# ML estimates for known or invented materials

| Crystal | Space group | Method | Predicted band gap [eV] |
|---|---|---|---|
| H₆Si₄O₅ | P321 | ML-HSE06 | 7.13 |
| ordered Mg₀.₇₅Cd₀.₂₅Te₀.₇₅S₀.₂₅ | R3m | ML-HSE06+D3 | 2.34 |
| TcMn₂Ti₅BaO₁₂ | P2₁/c | ML-HSE06 | 1.66 |
| Ni2YbFe3(PO4)6 | R3 | ML-HSE06 | 0.40 |
| CoCu₂SiS₄ | P-1 | ML-DD-RSH-CAM with spin-orbit coupling | 2.42 |
| InPdLa₂ | P4/mmm | ML-HSE06 | 0.00 |
| Y6WO12 | R-3 | ML-HSE06 | 4.53 |
| AlTa6C3S6 | C2/m | ML-HSE06 | 0.00 |
| Cd₁₆Hg₈Mg₇CaS₃₂ | P-42m | ML-HSEsol | 2.15 |
| Ti₂Ge₂In | P4₂/mnm | ML-HSE06 | 0.00 |
| Ti5WOsB6 | C2/m | ML-HSE06 | 0.00 |
| RbSbTeS₂ | R3m | ML-HSE06 | 1.18 |
| InAs₅O₉ | P-3 | ML-HSE06 | 4.08 |
| Ra₃Si₆O₉P₄ | P3 | ML-HSE06 | 3.60 |
| Ba3AsRhO7 | Cmcm | ML-HSE06 | 2.22 |
| C6H6LaCrO8S | P-1 | ML-HSE06 | 3.90 |